Estimates, from a fitted model

ML-estimated C_12 [GPa]
Na7Hf6F31 = 24
Sr2FeMo0.9Cr0.1O6 = 100
GeO3 = 20
C0.2Hf0.8O2 = 150
K3Tl2Cl5 = 9
Mn2.43Fe0.47Ca0.12Al1.98Si2.85Se0.15O12 = 110
AgGa0.97Tl0.03O2 = 90
Co0.97Ni0.03 = 160
Al0.776Ga0.024Co6.32N0.88 = 150
ZrMo2WO11 = 63
ZrPRu3 = 160
Rb2Cs2PtBr8 = 7.8
Zn2Pb (No. 190) = 41
RuNi3 = 190
Re0.84Ru0.16 = 270
Cu3Ga = 120
Ca1.26Au2.74 = 48
BaBe2Ge3N6 = 100